compound  space group  case  functional  remark  trap level E_t − E_v (+/0) [eV]
ordered Mg₀.₂₅Hg₀.₂₅Cd₀.₅Se  #121  point defect In_Cd  ML-r2SCAN+rVV10 with HSE06 band edges  further charges may be stable  1.6
potassium hexaiodotellurate  #14  point defect Hᵢ  ML-HSE06 hybrid DFT  further charges may be stable  1.2
BeTeP₂  #122  point defect Te_Be  ML-HSE06 hybrid DFT  further charges may be stable  0.8
Ta2MgS6  C2/m  Mo on Ta's site  ML-r2SCAN+rVV10 with HSE06 band edges  further charges may be stable  0.7
BaMoO₄·H₂O  #2  point defect Baᵢ  ML-HSE06 hybrid DFT  further charges may be stable  4.8
LiCuO  I4/mmm  Mg on Cu's site  ML-r2SCAN with HSE06 band edges  further charges may be stable  1.8
Li5ScS4  Pmmn  S vacancy  ML-r2SCAN with HSE06 band edges  further charges may be stable  2.7
Al2SnSiP4  I-4  Sn on Al's site  ML-DD-RSH-CAM  further charges may be stable  1.1
α-lithia  -  point defect Cu_Li  ML-r2SCAN with HSE06 band edges  further charges may be stable  1.8
calcium peroxide  #63  point defect La_Ca  ML-PBE0  further charges may be stable  4.0
tin(IV) nitride  #220  point defect Si_N  ML-r2SCAN with HSE06 band edges  further charges may be stable  1.4
fergusonite ytterbium tantalate  #15  point defect Oᵢ  ML-r2SCAN with HSE06 band edges  further charges may be stable  0.9
ZrGeTe₄  #36  point defect Cl_Te  ML-r2SCAN+rVV10 with HSE06 band edges  further charges may be stable  0.7
inverse perovskite Ba₃SiO  -  point defect Fe_Si  ML-r2SCAN+rVV10 with HSE06 band edges  further charges may be stable  0.3
SrLaAgO₂Te  #63  point defect V_Ag  ML-r2SCAN+rVV10 with HSE06 band edges  further charges may be stable  0.1
aluminum orthovanadate  #63  point defect Si_V  ML-DD-RSH-CAM  further charges may be stable  1.5